Surrogate-model predictions

We ran ML-estimated HSE on Sc on C's site next to Sc on C's site in 4H-SiC (P63mc) and found that its complex binding energy for neutral pair from neutral constituents (isolated defects minus complex) is 1.24 eV.
We ran ML-estimated HSE on the Ga_{i}-C_{Ga} associate in alpha-gallium nitride and found that its complex binding energy for C_{Ga}^• + Ga_{i}^• + e⁻ → (C_{Ga}–Ga_{i})^• (isolated defects minus complex) is 3.98 eV.
When the Ti_{Hf}-P_{Hf} associate in ferroelectric orthorhombic hafnium oxide is calculated with ML-estimated HSE, the complex binding energy for P_{Hf}′ + Ti_{Hf}′ → (P_{Hf}–Ti_{Hf})′′ (isolated defects minus complex) is 0.17 eV.
When the F_{O}-Cd_{Al} associate in α-alumina (R-3c, no. 167) is calculated with ML-predicted HSE, the complex binding energy for Cd_{Al}′ + F_{O}′ → (Cd_{Al}–F_{O})′′ (isolated defects minus complex) is 1 eV.
We ran ML-HSE on the H_{i}-Be_{i} associate in m-zirconia and found that its complex binding energy for Be_{i}^× + H_{i}′ → (Be_{i}–H_{i})′ (isolated defects minus complex) is 0.41 eV.